Surrogate-model predictions

formula & case & method & migration barrier [eV] \\
\hline
wurtzite gallium mononitride & arsenic hopping between interstitial positions, q=+1 & ML-predicted r2SCAN meta-GGA & 1.15 \\
wurtzite aluminium nitride & manganese hopping between interstitial positions, q=0 & ML-r2SCAN meta-GGA & 1.2 \\
tetragonal zirconium oxide & sodium hopping between interstitial positions, q=+1 & surrogate r2SCAN meta-GGA & 1.98 \\
θ-aluminium oxide & ruthenium hopping between interstitial positions, q=+3 & ML-predicted HSE06 hybrid DFT & 1.22 \\